Properties predicted by machine learning (not simulated directly)

ML-r2SCAN+U predicts that Ca2Y3B8Mo3O24 in C2 has a hole mass of 16.0 m_e.
ML-r2SCAN+rVV10 predicts that Rb5AgAs2 in P63/mmc, no. 194 has a hole mass of 2.91 m_e.
ML-r2SCAN+U gives Li2MgVNi2F12 in P42nm a hole mass of 30.6 m_e.
ML-r2SCAN predicts that LaHf3GaCu3F24 in C2/c, no. 15 has a hole mass of 45 m_e.
ML-r2SCAN, averaged at 300 K, over all directions predicts that SrZr2O5 in P63 has a mean hole mass of 4.2 mₑ.
ML-r2SCAN+rVV10 predicts that Cs4NbSbS3 in R3m, no. 160 has a hole mass of 3.3 m_e.
ML-r2SCAN+U predicts that Ca2CoWO6 in R3, no. 146 has a hole mass of 7.3 m_e.
ML-r2SCAN+rVV10 predicts that C24H30Dy2Cl18P6 in P-1, no. 2 has a hole mass of 9.6 m_e.
ML-r2SCAN predicts that Zn2MnS3 in Cc has a hole mass of 1.72 m_e.
ML-r2SCAN gives KGaH4 in Cmcm a hole mass of 1.97 m_e.
ML-r2SCAN+U+rVV10 predicts that Cs3Na3MnCl8 in R-3m, no. 166 has a hole mass of 9.0 m_e.
ML-r2SCAN+rVV10 gives InGeSbO6 in P321, no. 150 a hole mass of 6.3 m_e.
ML-r2SCAN predicts that KRh(CO3)2 in R-3, no. 148 has a hole mass of 5.6 m_e.
ML-r2SCAN+rVV10 gives Na5IF4 in C2/m a hole mass of 1.87 m_e.
ML-r2SCAN+U gives Li2RuO3 in C2221 a hole mass of 7.0 m_e.
ML-r2SCAN gives Cs7KSn8F24 in P1, no. 1 a hole mass of 3.19 m_e.
ML-r2SCAN+rVV10 predicts that Sr15ScCu2Bi6P3 in P1, no. 1 has a hole mass of 4.3 m_e.
ML-r2SCAN gives Na3Mn3Fe2Au3Se10 in C2, no. 5 a hole mass of 1.91 m_e.
ML-r2SCAN gives Dy4O4(BO3)Cl in P21/c, no. 14 a hole mass of 6.1 m_e.
ML-r2SCAN predicts that SnSeS in R3m has a hole mass of 0.90 m_e.
ML-r2SCAN predicts that La3Sb5O12 in I-43m, no. 217 has a hole mass of 7.3 m_e.
ML-r2SCAN, without spin-orbit coupling, averaged at 300 K, over all directions gives Cd2ZnSe3 in P4/m a mean hole mass of 0.81 mₑ.
ML-r2SCAN+rVV10 gives dicalcium silicate (Ca2SiO4) in P21/c, no. 14 a hole mass of 5.9 m_e.
ML-r2SCAN gives CdSiO3 in Pbca a hole mass of 5.3 m_e.